Estimates from a network trained on simulations for materials that may not exist (not simulated directly):

1. Cd in Ni at 800 K: ML-DFT (r2SCAN) free energy of solute segregation to grain boundaries -0.72 eV
2. Bi in Pd at 600 K: ML-DFT (r2SCAN) free energy of solute segregation to grain boundaries -0.41 eV
3. Sr solute in Co at 650 K: ML-DFT (r2SCAN) free energy of solute segregation to grain boundaries -1.99 eV
4. Rh solute in Cu at 550 K: ML-DFT (r2SCAN) free energy of solute segregation to grain boundaries -0.13 eV